Estimated by a model fitted to DFT

formula & theory & remark & W$_{sep}$ [J m-2] \\
\hline
F-43m CdSe(100) covered by P-4m2 InGaAs$_2$(100) [zincblende (110)] & ML-r2SCAN+rVV10 & - & 0.88 \\
I-42d CuInTe2(110) on I-42m Cu2CdSiTe4(110) & ML-r2SCAN+rVV10 & - & 0.72 \\
Pnma PbCl$_2$(001) covered by P2$_1$3 FeSi(100) & ML-r2SCAN+rVV10 & - & 0.79 \\
Pnma Cr3C(010) on P-3m1 Ni2In3(0001) & ML-r2SCAN+rVV10 & - & 3.58 \\
P6$_3$/mmc CaIn$_2$P$_2$(10-10) covered by Fm-3m NaBr(100) & ML-r2SCAN+rVV10 & - & 0.33 \\
Immm V$_3$B$_4$(001) covered by R-3m Bi(0001) & ML-r2SCAN+rVV10 & - & 1.82 \\
P63/mmc Hf(0001) on Immm Sr2PdO3(001) & ML-r2SCAN+rVV10 & this method failed a lab check: work of separation & 1.94 \\
P63/mmc Ti(0001) on Fm-3m HfO2(111) & ML-r2SCAN+rVV10 & this method failed a lab check: work of separation & 2.49 \\